Surrogate-model predictions for known or invented materials:

According to ML-r2SCAN+rVV10, a hexagonal AlN(10-10)/tetragonal PbF4(001) stack (remark: this method failed a lab check) has a work of separation of 2.9 J/m².
At the ML-r2SCAN+rVV10 level, a tetragonal NbP(001)/rock-salt PaN(100) stack (remark: this method failed a lab check) shows a work of separation of 3.4 J/m².